Predictions of a model fitted to DFT (not first-principles results):

Q: What does ML-HSE06 give for sulfur on the silicon site (SSi) in Ag$_{2}$BeSiS$_{4}$ (I$\bar{4}$, #82) (remark: further charges may be stable)?
A: The transition level ε(0/+) measured from the VBM is 0.92 eV.

Q: What does ML-HSE06 on a learned potential's paths give for V$_{Zn}$ migration in Zn$_{2}$MoO$_{5}$ (Pnnm, #58) (ion charge: 1, path: the easiest)?
A: The activation energy for migration is 0.81 eV.

Q: What does ML-HSE06 + SOC give for Zn0.6875Cd0.3125Se/CdS on Zn0.375Cd0.625Se(001) (remark: this method failed a lab check)?
A: The VBO (first layer − the second layer) is 0.59 eV.

Task: estimate the ML-r²SCAN+rVV10 result for melt-quenched amorphous As$_{54}$H$_{46}$ (2.218 g/cm3) (remark: a learned potential made the glass).
Answer: tensile modulus 57 GPa